Calculated results with some random noise added

With approximate HSE06 hybrid DFT, we obtain for the (Ta_{Hf} + La_{Hf}) complex in m-hafnium oxide an E_bind (Fermi energy at mid-gap, positive means attraction) of 0 eV.